barium tantalum aluminum oxide glass (Ta/(Ba+Ta+Al) = 0.31, Al/(Ba+Ta+Al) = 0.27) was studied in ML-r2SCAN+rVV10 (remark: a learned potential made the glass), where its density equals 5.7 g/cm³.

A (100) slab of SiTe8Se7O32 in P1 was studied in ML-r²SCAN, where its ionization energy equals 6.9 eV.

Within ML-r2SCAN+rVV10 with HSE06 band edges, the Co(0001)/HfO2(101) (tetragonal zirconia structure) interface is found to have an electron barrier of 2.5 eV.

A (011) slab of Ti6AuGa5 in Immm was studied in ML-r²SCAN, where its work function equals 4.0 eV.